Formula	Space group	Method	Result
C16H18FNO2	C2	ML-r²SCAN+rVV10	hole mass 11.5 m_e
C7H20IO2PSi2	P-1	ML-r²SCAN+rVV10	hole mass 12.5 m_e
Al2CaTe4	P4/nbm	ML-r²SCAN+rVV10	hole mass 0.58 m_e
RhYO3	Imma	ML-r²SCAN	hole mass 1.80 m_e
MnMgTeO6	P312	ML-r²SCAN+U	hole mass 4.7 m_e
CaSi2O5	Pbam	ML-r²SCAN, averaged at 300 K, over all directions	mean hole mass 3.8 mₑ
AgScCr2O8·2H2O	P-1	ML-r²SCAN	hole mass 11.8 m_e
Ga2SiO5	Cmc2_1	ML-r²SCAN	hole mass 4.5 m_e
In8SbAs7	F-43m	ML-r²SCAN	hole mass 0.45 m_e
Mg8Ge8As12P3N	C2	ML-r²SCAN, without spin-orbit coupling, averaged at 300 K, over all directions	mean hole mass 0.51 mₑ
MnCdCl6	R-3m	ML-r²SCAN+U+rVV10	hole mass 2.51 m_e
Nb2Ta2Sr5O15	R-3m	ML-r²SCAN+U	hole mass 3.09 m_e